At the ML-r²SCAN level, rhombohedral In4Mo3 [R-3] shows a bare plasma frequency ωpl of 2.32 eV.
At the ML-HSE06 level, amorphous As19S81 (remark: a learned potential made the glass) shows an estimated E_gap (excl. tail states) of 2.94 eV.
According to ML-HSE06, N_Sc in hexagonal Sc2O2S [P6_3/mmc] (remark: further charges may be stable) has an ε(+/0) − Ev of 0.72 eV.
According to ML-r2SCAN+rVV10, monoclinic Ga2Ge2AsTe [P2/m] (remark: without LO-TO splitting) has a highest Γ-point phonon frequency of 308 1/cm.
According to ML-r²SCAN, the MnZr/a-Al2O3 interface (remark: a learned potential made the glass) has a work per unit area to separate the interface without relaxation of 3.11 J m⁻².
According to ML-r²SCAN, rhombohedral Mn9Nb2CrSi3Au9 [R-3m] has a modulus of elasticity in shear of 40.8 GPa.
At the ML-r2SCAN with HSE06 band edges level, Li_Zn in tetragonal ordered Mg0.5Cd0.25Zn0.25S [I-42m] (at the chemical potential limit most favorable to the defect) (remark: further charges may be stable) shows a defect formation energy E^f for a mid-gap Fermi level of 0.26 eV.
According to ML-r²SCAN, orthorhombic Zn6V8Al7Pm3 [Fmm2] has a bare plasma frequency ωpl of 1.49 eV.
At the ML model of a dielectric-dependent hybrid + SOC level, the AgSbO3/LaSc0.75Ga0.25O3 heterojunction on SrTiO3(001) (remark: this method failed a lab check) shows an Ev(AgSbO3) - Ev(LaGa0.25Sc0.75O3) of 0.60 eV.
At the ML-r2SCAN, quasi-harmonic to first order level, orthorhombic Ga2SrO4 [Ama2] shows a mean linear thermal expansion coefficient at room temperature from r2SCAN of 6.9 ppm/K.
At the ML-r²SCAN level, cubic RuIrAg4Zr16 [Pn-3] shows an estimated bandgap of 0.00 eV.
At the ML-r²SCAN level, LiCuPO4 [P1] shows a modulus of elasticity in shear of 38.1 GPa.
At the ML-r²SCAN level, PbBiO(AsO4) [P-1] (remark: without LO-TO splitting) shows a highest Γ-point phonon frequency of 823 1/cm.
According to ML-r2SCAN+rVV10 with HSE06 band edges, H_i in triclinic Nb2Se9 [P-1] (remark: further charges may be stable) has an ε(0/-) − Ev of 0.59 eV.
At the ML-r2SCAN with HSE06 band edges level, NiAl on top of Ga2AsSb(001) (remark: this method failed a lab check) shows a Schottky barrier to the conduction band of 0.09 eV.
According to ML-r²SCAN, the largely disordered SnY/a-HfO2 interface (remark: a learned potential made the glass) has a work per unit area to separate the interface without relaxation of 2.91 J m⁻².
According to ML-r2SCAN with HSE06 band edges, V3B2 on top of CdTe(001) (remark: this method failed a lab check) has a Schottky barrier to the conduction band of 0.36 eV.
According to ML-r2SCAN+rVV10, the interface between Ru(0001) and rock salt-type CaO(001) (remark: this method failed a lab check) has an interfacial cleavage energy of 0.99 J m⁻².
At the ML-r2SCAN+rVV10 level, orthorhombic CoSO4 [Pbca] shows an electron effective mass m* of 32 m₀.
According to ML-r2SCAN+U, monoclinic ZrCoCa2O6 [P2_1/c] (remark: without LO-TO splitting) has a highest Γ-point phonon frequency of 753 1/cm.
According to ML-r²SCAN, tetragonal TiFr3F7 [P4/mbm] has a high-frequency dielectric constant of 2.50.
At the ML-r2SCAN+U level, monoclinic Sc2PuCeO6 [Pm] shows an electron effective mass m* of 9.4 m₀.
At the ML-r²SCAN level, orthorhombic MgBaH4 [Cmc2_1] shows a high-frequency dielectric constant of 4.02.
At the ML model of the study of adsorption in HSE06 (starting from r2SCAN's structures) level, a (1 1 0)-oriented cubic HfB surface [Fm-3m] shows a CO adsorption energy (HSE06) of -2.80 eV.
According to ML-r2SCAN+rVV10, the (10-110) surface of Ba2Pd7 [R-3m] has a surface energy γ of 1.33 J m⁻².
According to ML-r2SCAN+rVV10 with HSE06 band edges, orthorhombic Co2Si(001)/rhombohedral Ba3V2O8(01-12) (remark: this method failed a lab check) has a Schottky barrier to the conduction band of 1.26 eV.
According to ML-r²SCAN, (SiO2)0.72(MgO)0.24(TiO2)0.04 glass (remark: a learned potential made the glass) has an estimated bandgap with tail states of 3.39 eV.
At the ML-HSE06 level, rhombohedral Ge3PO4F3 [R3] shows a high-frequency dielectric constant of 2.75.
At the ML-r2SCAN+rVV10 level, tetragonal Nb3Si(110) grown on tetragonal Sr4P2O(110) (remark: this method failed a lab check) shows a work of separation (WoS) of 1.53 J m⁻².
At the ML-RPBE level, a (1 1 0)-oriented cubic YCa6Se8 surface [Fm-3m] shows a N adsorption energy (RPBE) of 1.48 eV.
At the ML-r2SCAN+rVV10 with HSE06 band edges level, In_Cd in cubic ordered Hg0.25Cd0.75Te [P-43m] (at the chemical potential limit most favorable to the defect) (remark: further charges may be stable) shows a defect formation energy E^f for a mid-gap Fermi level of -0.04 eV.
According to ML-r²SCAN, a-SiO2/(B,Po)Ox/a-HfO2 (B:Po = 50:50 in the interlayer) (remark: a learned potential made the glass; this method failed a lab check; the HfO2 is largely crystalline) has a ΔVth of -0.867 V.